trigonal ZrTe2 (0001) grown on monoclinic Y2Si2O7 (110) / ML-r2SCAN+rVV10 (remark: this method failed a lab check) / W_sep 0.33 J/m²
BiHo3K4Te8 (space group Cc, no. 9) / ML-r2SCAN+rVV10 / valence-band hole effective mass 0.87 m_0
crystalline Mo3ZrN4 gate electrode on ZrO2, with 2 interfacial O atoms per nm² / ML-r2SCAN (remark: a learned potential made the glass) / unrelaxed work of adhesion 3.83 J/m²
Ag5Pd2Hf (space group C2/m, no. 12) / ML-r2SCAN / Drude plasma frequency 4.25 eV
tetragonal MnIr (110)/hexagonal Mg3BN3 (10-12) / ML-r2SCAN+rVV10 with HSE06 band edges (remark: this method failed a lab check) / φ_Bn 0.90 eV
AgPO4 (space group C2/c, no. 15) / ML-r2SCAN (remark: without LO-TO splitting) / highest optical phonon frequency at Γ 1061 cm-1
Ta7Sc9O24(0001) surface (space group R3, no. 146) / ML-r2SCAN / E_surf 1.26 J/m²
InP/In0.5Al0.5As0.9375P0.0625 heterojunction, strained to ZnSe (001) / ML-HSE06 + SOC (remark: this method failed a lab check) / valence band discontinuity ΔE_v (positive if higher in InP) -0.18 eV
HgCuKSiTe4 (space group P31, no. 144) / ML-r2SCAN / modulus of rigidity 12.9 GPa
HgNbS2 (space group P63/mmc) / ML-PBEsol / estimated VBM–CBM gap 0.00 eV
trigonal HfSe2 (0001) grown on cubic Cu3TaSe4 (100) / ML-r2SCAN+rVV10 (remark: this method failed a lab check) / W_sep 0.51 J/m²
La3ScSi4Ag6(112) surface (space group Immm, no. 71) / ML-r2SCAN / work function 3.65 eV